Machine-learning estimates, not calculations

## hexagonal gallium nitride, Cr_i–Zr_Ga
ML-HSE06 results
binding energy (positive if they attract) (Zr_Ga(+1) + Cr_i(+1) → Zr_Ga–Cr_i(+2)): -0.22 eV